Estimated by a model fitted to DFT

With surrogate HSE06, we obtain for the N_i-Ni_i complex in beta-Ga2O3 a complex binding energy for total charge +3 of -0.5 eV.
With ML-estimated HSE06, we obtain for P substituting for Hf paired with one Lu atom in place of a host Hf atom at nearest-neighbour distance in polar orthorhombic HfO2 (remark: shallow levels aren't counted) a transition level for +1/0 relative to the VBM of 0.63 eV.
Calculations on Ba on Al's site next to Mg on Al's site in wurtzite AlN (P63mc) with ML-HSE06 (remark: shallow levels aren't counted) yield a +1/0 charge-state transition energy above the VBM of 0.69 eV.
Calculations on the O_C–V_C complex carrying total charge +1 in 4H-SiC with estimated HSE06 yield a migration barrier of 3.75 eV.
Calculations on the +4 state of Mn interstitial in wurtzite ZnO with ML-r2SCAN yield a migration barrier of 1.27 eV.
Calculations on the Be_i defect with Ga occupying one Si site as its nearest neighbour in c-Si with surrogate HSE06 yield a complex binding energy for total charge -1 of 0.15 eV.
With ML-HSE06, we obtain for the first-neighbour pair formed by interstitial O and the V_In defect in c-In2O3 (remark: shallow levels aren't counted) a +2/+1 thermodynamic level (from VBM) of 0.67 eV.
Calculations on substitutional Zn on the Sr site and a single Be atom replacing Sr side by side in tetragonal SrTiO3 with ML-estimated HSE06 yield a binding energy with the Fermi level at the host's own trapped hole's level of 0.35 eV.
With estimated HSE06, we obtain for the nearest-neighbour configuration of a single Ga atom replacing O and interstitial Cu in monoclinic ZrO2 a binding energy, neutral complex from neutral partners of 2.61 eV.
With ML-estimated HSE06, we obtain for the nearest-neighbour configuration of the Ti-on-Zr substitution and the C-on-Zr substitution in Hf0.5Zr0.5O2 in hafnia's polar orthorhombic form, with Hf and Zr in alternate (001) planes (remark: shallow levels aren't counted) a -3/-5 transition level relative to the CBM (downward) of 0.53 eV.
Calculations on a complex of bromine replacing an oxygen atom and zirconium substituting for aluminum in theta-Al2O3 (C2/m) with estimated HSE06 yield a complex binding energy for total charge +2 of -0.51 eV.
Calculations on Sb_int with charge -1 in zinc-blende GaP with surrogate HSE06 yield a migration enthalpy of 0.82 eV.
With ML-estimated HSE, we obtain for S on As's site next to interstitial vanadium (V, which isn't a vacancy) in zinc-blende GaAs (F-43m) (remark: shallow levels aren't counted) a transition level above valence band (+1/0) of 1.11 eV.
Calculations on Lu on La's site next to Si on La's site in hexagonal La2O3 (P-3m1) with surrogate HSE06 (remark: shallow levels aren't counted) yield a +1/-1 charge-state transition energy above the VBM of 4.71 eV.
Calculations on B migration by the interstitial mechanism in SiO2 (P3221) (α-quartz, charge +1) with estimated HSE06 yield a migration barrier of 1.6 eV.
With surrogate HSE06, we obtain for Li on the Zn sublattice paired with the B_Ga substitutional defect at nearest-neighbour distance in crystalline InGaZnO4, with Ga and Zn ordered in rows a binding energy (positive if they attract) (B_Ga(0) + Li_Zn(-1) → B_Ga–Li_Zn(-1)) of 0.11 eV.